Within ML-DD-RSH-CAM, a vacancy on the sulfur sublattice (V_S) in germanium disulfide in P2_1/c (remark: further charges may be stable) is found to have an acceptor ionization energy (0/−1) of 3.48 eV.
Within ML-HSE06, a vacancy on the arsenic sublattice (V_As) in sodium arsenide in P6_3/mmc (remark: further charges may be stable) is found to have an acceptor ionization energy (0/−1) of 1.43 eV.
Cd vacancy in CdIn2Te4 in I-4 was studied in ML-HSE06 (remark: further charges may be stable), where its acceptor ionization energy (0/−1) equals 0.39 eV.
Phosphorus on the oxygen site (P_O) in YSc3O6 in Ia-3 was studied in ML-r2SCAN with HSE06 band edges (remark: further charges may be stable), where its acceptor ionization energy (0/−1) equals 3.18 eV.
A sulfur-on-germanium antisite defect (S_Ge) in Ca3GeS4 in Fmm2 was studied in ML-HSE06 (remark: further charges may be stable), where its acceptor ionization energy (0/−1) equals 0.85 eV.
Within ML-r2SCAN with HSE06 band edges, strontium on the silver site (Sr_Ag) in CsAgZrSe2S in Cmcm (remark: further charges may be stable) is found to have an acceptor ionization energy (0/−1) of 1.33 eV.
Manganese on the germanium site (Mn_Ge) in potassium hexafluorogermanate in P-3m1 was studied in ML-r2SCAN with HSE06 band edges (remark: further charges may be stable), where its acceptor ionization energy (0/−1) equals 5.51 eV.
Within ML-HSE06, In on Hf's site in BaHf2O5 in C2/m (remark: further charges may be stable) is found to have an acceptor ionization energy (0/−1) of 0.78 eV.
Cl on S's site in Cu2S in P43212 was studied in ML-r2SCAN with HSE06 band edges (remark: further charges may be stable), where its acceptor ionization energy (0/−1) equals 1.73 eV.
Within ML-r2SCAN with HSE06 band edges, indium on the scandium site (In_Sc) in orthorhombic scandium molybdate (remark: further charges may be stable) is found to have an acceptor ionization energy (0/−1) of 5.09 eV.
In on Ca's site in CaSr2P2 in P-3m1 was studied in ML-DD-RSH-CAM (remark: further charges may be stable), where its acceptor ionization energy (0/−1) equals 1.54 eV.
Within ML-HSE06, magnesium on the yttrium site (Mg_Y) in yttrium oxyfluoride in R-3m (remark: further charges may be stable) is found to have an acceptor ionization energy (0/−1) of 0.98 eV.
Within ML-DD-RSH-CAM, Li on Sr's site in Sr2Ta2O7 in C2 (remark: further charges may be stable) is found to have an acceptor ionization energy (0/−1) of 1.97 eV.
Within ML-r2SCAN with HSE06 band edges, scandium on the indium site (Sc_In) in In2Te2Se in Imm2 (remark: further charges may be stable) is found to have an acceptor ionization energy (0/−1) of 1.65 eV.
Within ML-r2SCAN with HSE06 band edges, magnesium on the aluminum site (Mg_Al) in La3BeAlS7 in P6_3 (remark: further charges may be stable) is found to have an acceptor ionization energy (0/−1) of 0.25 eV.
Antimony on the tellurium site (Sb_Te) in SrHfTeO6 in P312 was studied in ML-HSE06 (remark: further charges may be stable), where its acceptor ionization energy (0/−1) equals 1.05 eV.